The numbers that follow are not calculations or measurements: all are machine-learned estimates of what the specified method would give. Some random noise has been added.

For the interface between Nb(110) and Ti-terminated Ti5Si3(0001) (Mn5Si3 type) containing an amount of Cl equivalent to 0.94 ML (remark: not checked against measurements), the interfacial work of separation at the ML-DFT (r2SCAN) level of theory is 1.4 J/m².
Within the ML-hybrid DFT (HSE06) approximation, the pair binding energy for neutral defects (> 0 is attractive) for a copper–nitrogen defect pair (Cu_Si–N_Si) in zinc-blende Si₀.₅Ge₀.₅ (compositionally ordered alloy) takes the value 1.19 eV.
In the ML-hybrid DFT (HSE06) description of the As_Ge–C_Ge center in Ge, the E_bind for neutral defects (energy cost of separating the pair) is 0.1 eV.
The ML-r²SCAN+rVV10 value of the work of separation (relaxed separated slabs minus the joined interface, per unit area, with the impurity on its preferred side) for PtSi(111) (MnP type) covered first with Si at an areal density of 12.0 nm^-2 and then with Sn(100) (remark: this method has passed no lab check, and failed one on pairs that react) is 1.1 J/m².
The ML-DFT (r2SCAN) result for the work of separation of the Ru(0001)/Al2SiO5(001) (andalusite type) boundary decorated with F at a dose of 1.1e15 cm^-2 (remark: not checked against measurements) is about 0.7 J/m².
Note that the ML-DFT (r2SCAN) segregation energy (minimum dopant energy over interface sites minus its energy within the semiconductor) for a substitutional Al atom at an interface site in the Pb/SiGe(110) stack (remark: an idealized interface) is -0.67 eV.
System: Au(001) on ZnF2(110) (rutile type) with P impurities at 1.9e14 cm⁻² between them (remark: this method failed a lab check: a work of adhesion's change between two substrates); functional: ML-r²SCAN+rVV10; work of separation (relaxed separated slabs minus the joined interface, per unit area, with the impurity on its preferred side): 0.6 J/m².
Based on ML-DFT (r2SCAN), the interfacial work of separation for Pd(001) bonded to NbN(001) (rock salt type) with a sheet density of 9.3e14 Ti atoms per cm² in between (remark: not checked against measurements) is estimated at 2.9 J/m².
Q: What is the ML-hybrid DFT (HSE06) total vacancy-dopant binding energy for the MgPV cluster in diamond cubic silicon (remark: all defects neutral)? A: 4.6 eV.
In the case of substitutional N on the Sb site complexed with Al in an interstitial position in gallium(III) antimonide-I, the binding energy (energy cost of separating the pair) for neutral defects from ML-hybrid DFT (HSE06) is about 2.3 eV.
In this work, the interfacial work of separation for the Ag(001)/Mo2N(001) (anti-anatase type) junction incorporating 5.5 N atoms per square nanometre (remark: this method has passed no lab check, and failed one on pairs that react) at the ML-r²SCAN+rVV10 level is about 0.43 J/m².
Here the binding energy (positive if they attract) (between neutral defects) for a Sc substitutional on Ce complexed with a Re substitutional on Ce in ceria (cerium(IV) oxide) is given by ML-hybrid DFT (HSE06) as about 1.2 eV.
Question: For a defect pair of a selenium substitutional and a niobium interstitial defect in Si, what is the binding energy of the complex (neutral pair from neutral constituents, energy cost of separating the pair) in ML-hybrid DFT (HSE06)? Answer: about 0.9 eV.
Density functional theory with ML-DFT (r2SCAN) puts the solute segregation energy (energy with the dopant at its preferred interface site less that with it in the semiconductor) for C on the Si sublattice placed at the Nb3Sn-on-Si(110) interface (remark: an idealized interface) at about -1.10 eV.
Turning to In(101) on NbSi2(0001) (C40 type) with 10.1 atoms/nm² of O where the two meet (remark: this method has passed no lab check, and failed one on pairs that react), the ML-r²SCAN+rVV10 work of separation amounts to 0.92 J/m².
Applied to a nearest-neighbor Ru$_\text{i}$–As$_\text{O}$ pair in A-lanthanum oxide, ML-hybrid DFT (HSE06) gives the complex binding energy for neutral defects (isolated defects minus complex) as 3.3 eV.
